Approximate values: calculated results with some random noise added.

Method: approximate HSE06 + SOC; property: VBO (GaAs − Al0.75Ga0.25As0.625P0.375); structure: the GaAs–Al0.75Ga0.25As0.625P0.375 heterointerface on a (110) GaAs substrate; value: 0.55 eV.
The approximate DFT (r2SCAN) data give the intergranular segregation free energy for Be in Mo at 900 K as -1.17 eV.
The predicted highest solute-jump saddle-point energy Esp for diffusion of Cd-site Mg via Cd vacancies in zincblende CdTe (F-43m, q=-2), using approximate DFT (r2SCAN), is 1.05 eV.
For the E(impurity at interface) − E(impurity in bulk Ge) of Bi in place of Ge at the interface of GaAs on Ge(001) (1.55×10¹⁴ per cm²), approximate hybrid DFT (HSE06) yields -0.1 eV.
For the H_{i}–H_{i} complex in rutile GeO2 (P42/mnm), approximate hybrid DFT (HSE06) gives the Eb (neutral defects, isolated defects minus complex) as -0.72 eV.
With approximate hybrid DFT (HSE06), the Eb (EF at the CBM, isolated defects minus complex) for the Al_{Hf}–Y_{Hf} complex in ferroelectric orthorhombic HfO2 is 0.05 eV.
Question: For diffusion of Ti-site Au via Ti vacancies in C54 TiSi2 (Fddd), what is the three-dimensional diffusion barrier (upper limit) in approximate DFT (r2SCAN)? Answer: about 4.2 eV.
Q: What is the approximate DFT (r2SCAN) E(Si site, bulk Si0.25Ge0.75) − E(main interface site) for substitutional Al on Ge or Si sites at the Ge/Si0.25Ge0.75(001) interface (1.59 x 10^14 cm^-2) (remark: the alloy is an ordered stand-in)? A: 0.06 eV.
